Machine-learning estimates for real and hypothetical materials (not simulated directly)

[ML-hybrid DFT (HSE06)] Ga₄CuTm₂O₁₀ (space group P2₁/c): clamped-ion dielectric permittivity ε(∞) = 3.68
[ML-r²SCAN and r²SCAN+rVV10] MnCdTe₂ (space group I-42d): clamped-ion dielectric permittivity ε(∞) = 6.94